## ZnTe0.9375S0.0625/GaSb heterostructure grown on AlSb(001)
ML-HSE06 + SOC results
remark: this method failed a lab check
valence band offset of ZnS0.0625Te0.9375 with respect to GaSb: -0.72 eV

## triclinic Sn2Mn13 (010) surface [P-1]
an ML model of the study of adsorption in HSE06 (starting from r2SCAN's structures) results
energy of adsorption of CO from the Heyd–Scuseria–Ernzerhof (HSE06) functional: -1.87 eV

## tetragonal IrBa2 [I4/mcm]
ML-r²SCAN results
bulk elastic modulus: 27.9 GPa

## Ta [Im-3m], dilute Mg solute
ML-r²SCAN results
impurity solution energy relative to its pure element: 1.17 eV

## CaTiAu2Sn2 [I-42d]
ML-HSEsol results
estimated E_gap: 0.50 eV

## ZrC (100)/ML TiS3 junction
ML-r2SCAN+rVV10 with HSE06 band edges results
remark: this method failed a lab check
Schottky barrier to the conduction band: 0.17 eV

## trigonal Co2AlZr6Si7 (0001) surface [P-3]
ML-r²SCAN results
work function: 4.25 eV

## Zn3Se2Te [Cc]
ML-r²SCAN results
effective mass (holes): 0.60 m_0

## triclinic Hf3AlGe6Pd16Rh4 [P1]
ML-r²SCAN results
plasma frequency: 2.31 eV

## trigonal WBiYO6 [P-31c]
ML-r²SCAN results
effective mass (holes): 0.56 m_0

## tetragonal MgAg2GeTe4 [I-4]
ML-HSE06+D3 results
estimated E_gap: 1.13 eV

## tetragonal Ta2B (211)/tetragonal AlInAs2 (100) [zincblende (110)], coincidence cell 4
ML-r2SCAN+rVV10 results
remark: this method failed a lab check
W_sep: 2.43 J/m2